ML estimates for known or invented materials:

SiNb electrode on a-HfSiO₄
functional: ML-r²SCAN
remark: a learned potential made the glass
unrelaxed work of adhesion: 0.9 J m-2

PdGa on a Si(111) substrate, with interfacial Be
functional: ML-r²SCAN
interfacial energy: 0.7 J m-2

Ga₄PtIr₃Sr₂ in P-4m2
functional: ML-r²SCAN
Drude plasma energy ħΩ_p: 3.8 eV

Al₅BeTa₃(11-21) surface in P-62m
functional: ML-GGA-PBEsol
E_surf: 1.8 J m-2

AgIrS₂O₈ in C2/m
functional: ML-r²SCAN
bulk elastic modulus: 56 GPa

Sn₂SrO₆ in P-31m
functional: ML-GGA-PBEsol
rigidity modulus: 36 GPa

SnKRbSi₃P₆ in C2/c
functional: ML-HSE
predicted E_gap: 1.6 eV

Y₄F₃(01-18) surface in R-3m
functional: ML-r²SCAN+D4
work function: 2.8 eV